## Se0.66Si0.27Bi0.07 glass
ML-r2SCAN with HSE06's shift results
remark: a learned potential made the glass; this method failed a lab check
predicted Tauc gap: 2.0 eV